Surrogate-model predictions

| Crystal | Symmetry | System | Method | Migration barrier [eV] |
|---|---|---|---|---|
| Sc2O3 | Ia-3 | Fe migration by the interstitial mechanism, bixbyite, charge 0 | estimated HSE06 | 0.93 |
| zinc-blende CdTe | - | migration of the Sr$_{\mathrm{Cd}}$–V$_{\mathrm{Cd}}$ pair, q = -2 | surrogate r2SCAN | 1.47 |
| wurtzite ZnO | - | F interstitial migration, q = +1 | surrogate HSE06 | 1.69 |
| zinc-blende ZnTe | - | Pt interstitial migration, q = +2 | estimated r2SCAN | 0.79 |
| θ-Al$_{2}$O$_{3}$ | - | Cr interstitial migration, q = +2 | ML-predicted HSE06 | 0.79 |
| orthorhombic YF$_{3}$ | - | Br interstitial migration, q = +1 | ML-r2SCAN | 0.95 |
| rock-salt TiN | - | migration of the W$_{\mathrm{N}}$–V$_{\mathrm{N}}$ pair | estimated r2SCAN | 3.88 |
| zircon-type ZrSiO$_{4}$ | - | Sn interstitial migration, q = 0 | estimated r2SCAN | 0.4 |
| rhombohedral LiTaO$_{3}$ | - | Co interstitial migration, q = +2 | ML-HSE06 | 1.9 |
| wurtzite GaN | - | H interstitial migration, q = -1 | ML-estimated r2SCAN | 1.57 |
| monoclinic HfO$_{2}$ | - | Cd interstitial migration, q = +2 | ML-predicted r2SCAN | 2.49 |
| tetragonal ZrO$_{2}$ | - | Ca interstitial migration, q = +2 | ML-r2SCAN | 1.98 |
| zinc-blende AlAs | - | Ru interstitial migration, q = +1 | ML-predicted HSE06 | 0.91 |
| zinc-blende ZnSe | - | migration of the I$_{\mathrm{Se}}$–V$_{\mathrm{Se}}$ pair, q = +3 | estimated r2SCAN | 1.69 |
| zinc-blende GaAs | - | Si interstitial migration, q = -2 | surrogate HSE06 | 1 |
| garnet Y$_{3}$Al$_{5}$O$_{12}$ | - | Ga interstitial migration, q = +3 | ML-predicted r2SCAN | 0.86 |
| Y2O3 | Ia-3 | Cl migration by the interstitial mechanism, bixbyite, charge -1 | estimated r2SCAN | 1.54 |
| wurtzite AlN | - | Cr interstitial migration, q = +1 | ML-r2SCAN | 2.13 |
| Ir | Fm-3m | Zn migration by the vacancy mechanism, fcc, on Ir's site, paired with a vacancy of Ir | ML-estimated r2SCAN | 2.35 |
| zinc-blende GaSb | - | Be interstitial migration, q = +2 | ML-predicted r2SCAN | 0.51 |
| diamond-cubic C | - | Sb interstitial migration, q = +3 | estimated r2SCAN | 5.77 |
| MgO | Fm-3m | Sb migration by the vacancy mechanism, rock-salt, on Mg's site, paired with a vacancy of Mg, charge -1 | ML-r2SCAN | 2.59 |
| anatase TiO$_{2}$ | - | Zn interstitial migration, q = +3 | ML-estimated r2SCAN | 1 |
| bulk 2H-MoS$_{2}$ | - | Ta interstitial migration, q = +2 | estimated r2SCAN | 1.54 |
| rutile GeO$_{2}$ | - | In interstitial migration, q = +3 | ML-r2SCAN | 0.5 |
| orthorhombic NiSi | - | migration of the Ag$_{\mathrm{Si}}$–V$_{\mathrm{Si}}$ pair | ML-r2SCAN | 1.84 |
| fluorite-type CaF$_{2}$ | - | Ge interstitial migration, q = 0 | estimated r2SCAN | 0.73 |
| 4H-SiC | - | migration of the Sn$_{\mathrm{C}}$–V$_{\mathrm{C}}$ pair, q = -1 | estimated r2SCAN | 5.11 |
| GaP | F-43m | Hf migration by the interstitial mechanism, zinc-blende, charge +1 | surrogate r2SCAN | 1.91 |
| diamond-cubic Si | - | migration of the Ru$_{\mathrm{Si}}$–V$_{\mathrm{Si}}$ pair, q = -1 | ML-r2SCAN | 1.44 |
| SiO2 | P3221 | Cr migration by the interstitial mechanism, α-quartz, charge +3 | surrogate r2SCAN | 0.53 |